Predictions of a model fitted to DFT for materials that may not exist (not calculations):

| formula | space group | system | theory | remark | result |
|---|---|---|---|---|---|
| La3SbN | Pm-3n | - | ML-DFT (r2SCAN) | - | interband ε2 (0.5 eV) 39.2 |
| Y2NiB6 | Pbam | - | ML-DFT (r2SCAN) | - | sunlight absorbed by an opaque piece 52.2 % |
| SrLaInS4 | P21 | - | ML-r²SCAN+rVV10 shifted to the HSE06 gap | - | birefringence at long wavelengths 0.053 |
| cubic CoSi(100)/TiSi2(111) (Fddd) | - | - | ML-r²SCAN+rVV10 | - | shortest distance across 2.17 Å |
| BaMgFe4O8 | P21 | - | ML-hybrid DFT (HSE06) | - | lead of parallel spins over the best other order -313 meV per magnetic atom |
| L12 NbRh3(110)/hexagonal SrAg5(0001) | - | - | ML-r²SCAN+rVV10 | - | shortest distance across 2.65 Å |
| K4NdVRuO9 | I41/a | - | ML-r²SCAN shifted to the HSE06 gap | - | refractive index at 589 nm (across c) 2.23 |
| La4Tm8Fe21Ge18 | P4/nmm | - | ML-DFT (r2SCAN) | - | absorption of a small sphere in water (700 to 1350 nm) 5.35 μm²/μm³ |
| Mn4InAs3 | Fm-3m | - | ML-DFT (r2SCAN) | - | resistivity times mean free path 25.6 ×10⁻¹⁶ Ω m² |
| K2Pb(SeO3)2 | R-3m | - | ML-r²SCAN shifted to the HSE06 gap | - | refractive index at 589 nm (across c) 1.93 |
| Ba2PdSnO6 | P21/c | - | ML-r²SCAN+SOC | - | valence spin splitting 0.00 meV |
| Ga2Ti2O7(001) | P21/c | from the bulk band edges | ML-hybrid DFT (HSE06) | - | electron affinity 3.83 eV |
| SrSn4O9(10-10) | P321 | from the bulk band edges | ML-hybrid DFT (HSE06) | - | electron affinity 4.71 eV |
| NaInSnTe4 | I-4 | - | ML-hybrid DFT (HSE06) | - | reflectance below the gap 0.206 |
| Sc3TaO7 | Cm | - | ML-DFT (r2SCAN) | - | predicted least direct gap 4.15 eV |
| Ti4YFe5 | P4/mmm | - | ML-DFT (r2SCAN) | - | colour CIELAB (L*) 76.4 |
| La2PbS5 | P21/c | - | ML-DFT (r2SCAN) | - | isochoric specific heat at 298 K 0.290 J/(g K) |
| Sr4Au3Si20 | Pm-3n | - | ML-DFT (r2SCAN) | - | zero point energy 45.2 meV/atom |
| Tm3AlO6 | R-3 | point defect F(i) | ML-r²SCAN, against HSE06's band edges | 4f levels left out | defect's deepest level, from the nearer band edge 1.58 eV |
| MnFeTl2O6 | Ibca | - | ML-r²SCAN+U | - | predicted least direct gap 0.84 eV |
| CaBi2Nb2O9 | Cmc21 | - | ML-DFT (r2SCAN) | - | net magnetic moment 0.000 μB/atom |
| Cu3(AsO4)2 | P21/c | - | ML-r²SCAN shifted to the HSE06 gap | - | onset of direct absorption at 1 per μm 3.84 eV |
| K2AgInAs2 | Ibam | - | ML-hybrid DFT (HSE06) | - | electronic polarisability 28.1 Å³ per formula unit |
| glassy B0.39Al0.38Si0.23O1.62 | - | - | ML-r²SCAN+rVV10 | a learned potential made the glass | mean coordination of the cations 3.74 |
| C3H14F2N2O13S2U2 | P21 | - | ML-r²SCAN+rVV10 | - | predicted least direct gap with spin-orbit coupling 2.36 eV |
| RhCuMgZn | F-43m | - | ML-DFT (r2SCAN) | - | interband ε2 (2 eV) 11.0 |
| ZrBe10Sn8GeP20 | P-1 | - | ML-r²SCANh | - | net magnetic moment 0.000 μB/atom |
| Ba3InAlSn2 | Imm2 | - | ML-DFT (r2SCAN) | - | absorption of a small sphere in water (700 to 1350 nm) 4.39 μm²/μm³ |
| Bi4O2(SO4)S3 | P1 | - | ML-r²SCAN+rVV10 | - | predicted least direct gap 1.51 eV |
| Rb2CsUCl6 | C2/m | - | ML-r²SCAN+U shifted to the HSE06 gap | - | direct absorption at 589 nm 0.0 per μm |
| Mg2La10O17 | P1 | - | ML-hybrid DFT (HSE06) | - | predicted band gap with spin-orbit coupling 4.72 eV |
| Zn(IO3)2 | P21 | evaluated at temperature T = 300 K | ML-DFT (r2SCAN) | - | isochoric heat capacity 2.21 MJ/(m³ K) |